Calculated results with some random noise added

We ran approximate HSE06 on the N_C substitutional defect directly beside a vacancy on the C sublattice in 3C-SiC and found that its charge transition level (+3/+2) below the conduction band minimum is 1.4 eV.
When a N_O substitution paired with the Mg vacancy in rock-salt MgO is calculated with approximate HSE06 (remark: N_O–v_Mg can rearrange into a lower defect), the transition level above valence band (+1/-1) is 1.66 eV.
We ran approximate HSE06 on Si occupying one B site next to substitutional Si on the B site in h-BN (P63/mmc) and found that its binding energy for E_F pinned at mid-gap is -0.37 eV.
We ran approximate HSE06 on Y substituting for Zr and the Ta_Hf substitutional defect side by side in HfZrO4 (Pc) (an ordered alloy) (remark: some electrons of Ta_Hf–Y_Zr(-5) may be the host's own; Ta_Hf–Y_Zr(-5) may not be converged; some electrons of Ta_Hf(-4) may be the host's own) and found that its binding energy when E_F lies at the conduction band's bottom is -0.33 eV.
When the nearest-neighbour pair of a single Ba atom replacing Hf and one Zr atom in place of a host Hf atom in monoclinic HfO2 is calculated with approximate HSE06 (remark: the host may rearrange around Ba_Hf–Zr_Hf(+1); a lower state of Ba_Hf–Zr_Hf(+1) may be missing; the host may rearrange around Ba_Hf(+1); a lower state of Ba_Hf(+1) may be missing), the binding energy for Ba_Hf(+1) + Zr_Hf(0) → Ba_Hf–Zr_Hf(+1) is 0.48 eV.
When an interstitial O atom next to Ga occupying one In site in c-In2O3 is calculated with approximate HSE06, the binding energy of the neutral pair is 0.28 eV.
When N on S's site next to a vacancy of Mo in bulk 2H-MoS2 is calculated with approximate HSE06 (remark: N_S–v_Mo can rearrange into a lower defect), the binding energy with the Fermi level at the valence band's top is 0.2 eV.
When the Ge_Zr-Sc_Zr complex in monoclinic ZrO2 is calculated with approximate HSE06 (remark: the host may rearrange around Ge_Zr–Sc_Zr(+1)), the binding energy (positive if they attract) (Ge_Zr(+1) + Sc_Zr(0) → Ge_Zr–Sc_Zr(+1)) is 0.37 eV.
When substitutional Mg on the Si site with B at a site normally held by Si as its nearest neighbour in α-quartz SiO2 (P3221) is calculated with approximate HSE06 (remark: the host may rearrange around Mg_Si(0)), the neutral binding energy is 3.04 eV.
When a nearest-neighbor pair of titanium on the silicon site and carbon substituting for silicon in β-Si3N4 (P63/m) is calculated with approximate HSE06, the energy of the 0/-1 transition above the valence band top is 3.28 eV.
When Te at a site normally held by Si immediately neighbouring substitutional B on the Si site in Si-I is calculated with approximate HSE06, the binding energy with the Fermi level at the valence band's top is 1.5 eV.